Machine-learning estimates, not calculations

fcc Cu(100) grown on cubic antiperovskite K3OI(110) / ML-predicted r²SCAN+rVV10 (remark: this method failed a lab check: work of separation) / work of separation: 0.42 J/m²
tetragonal Mo2N(101) grown on cubic perovskite RbCaF3(110) / ML-predicted r²SCAN+rVV10 (remark: this method failed a lab check: work of separation) / work of separation: 1.02 J/m²
P-62m Pt2Ge(11-21) on P-3m1 Ho2O2Se(01-11) / ML-predicted r²SCAN+rVV10 (remark: this method failed a lab check: work of separation) / work of separation: 1.29 J/m²
Ru-terminated RuSi(111) (caesium chloride type)–Pd(001) interface / ML-predicted r²SCAN+rVV10 (remark: this method has passed no lab check, and failed one on pairs that react) / work of separation: 3.62 J/m²
orthorhombic RuP2(101) grown on trigonal TiS2(0001) / ML-predicted r²SCAN+rVV10 / work of separation: 0.97 J/m²
rhombohedral PdCoO2(01-15) grown on tetragonal CuGaTe2(110) / ML-predicted r²SCAN+rVV10 (remark: this method failed a lab check: work of separation) / work of separation: 1.47 J/m²
cubic ZrMo2(110) grown on C15 PrPt2(110) / ML-predicted r²SCAN+rVV10 / work of separation: 4.61 J/m²
orthorhombic RuAs2(101) grown on NaCl-type LiI(100) / ML-predicted r²SCAN+rVV10 / work of separation: 0.44 J/m²